Estimates, from a fitted model

ML-estimated C_13 [gigapascals]
Mg$_{0.34}$Zn$_{0.66}$O is 97
AlCeIn$_{5}$ (P4/mmm) is 40.9
PRhV is 131
Pt$_{2}$Zr is 155
CsNiBr$_{2.25}$Cl$_{0.75}$ is 8.6
Sm2(SO3)3 is 20.7
Sn$_{2}$TeYZr$_{2}$ is 54
Y$_{0.25}$Pr$_{0.75}$ is 18.1
DyAl2Ni2C (I4/mmm) is 96
Ti3Li2 is 32.1
fluorine (F) is 2.73
Au$_{7}$Zn$_{3}$ is 110
Cr$_{0.15}$Ti$_{0.85}$B$_{1.97}$ is 97
Fe$_{0.61}$Mg$_{0.39}$Sb$_{2}$O$_{4}$ is 35.3
LiMoO$_{4}$Rb is 18.6
Ca5Sn2O9 is 61